Estimated by a model fitted to DFT

We ran ML-estimated r²SCAN+rVV10 on Ru₂B₃(101̄2) (P6₃/mmc) on a MoB₂(101̄1) (R3̄m) substrate and found that its work of separation W_sep is 5.11 J/m2.

We ran ML-estimated r²SCAN+rVV10 on AuSn(101̄1) (P6₃/mmc) on a SrTe(100) (Fm3̄m) substrate (remark: this method failed a lab check: work of separation) and found that its work of separation W_sep is 0.8 J/m2.

When PrMg₂(110) (Fd3̄m) on a TmTl(110) (Pm3̄m) substrate is calculated with ML-estimated r²SCAN+rVV10, the work of separation W_sep is 1.96 J/m2.

We ran ML-estimated r²SCAN+rVV10 on RuB₂(100) (Pmmn) on a Ti₂GaN(0001) (P6₃/mmc) substrate and found that its work of separation W_sep is 5.39 J/m2.

When RuB₂(001) (Pmmn) on a TiB₂(101̄1) (P6/mmm) substrate is calculated with ML-estimated r²SCAN+rVV10, the work of separation W_sep is 3.6 J/m2.

We ran ML-estimated r²SCAN+rVV10 on CuZn(110) on Ni2Si(101) (Co2Si structure) (remark: this method has passed no lab check, and failed one on pairs that react) and found that its work of separation W_sep is 3.1 J/m2.

When PdCoO₂(011̄5) (R3̄m) on an Al(111) (Fm3̄m) substrate is calculated with ML-estimated r²SCAN+rVV10, the work of separation W_sep is 3.95 J/m2.

We ran ML-estimated r²SCAN+rVV10 on P-3m1 PtTe2(0001) on Cmcm ZrTe5(010) and found that its work of separation W_sep is 0.27 J/m2.

When Ag(111) (Fm3̄m) on a CdSe(111)A (F4̄3m) substrate is calculated with ML-estimated r²SCAN+rVV10 (remark: this method failed a lab check: work of separation), the work of separation W_sep is 0.85 J/m2.

We ran ML-estimated r²SCAN+rVV10 on R-3m Sb(01-15) on F-43m AlP(110) (remark: this method failed a lab check: work of separation) and found that its work of separation W_sep is 0.52 J/m2.

When Pt₂Si(112) (I4/mmm) on a TiSi₂(010) (Cmcm) substrate is calculated with ML-estimated r²SCAN+rVV10, the work of separation W_sep is 3.21 J/m2.

When P-3m1 SnS2(0001) on Fd-3m Si(111) is calculated with ML-estimated r²SCAN+rVV10, the work of separation W_sep is 1.7 J/m2.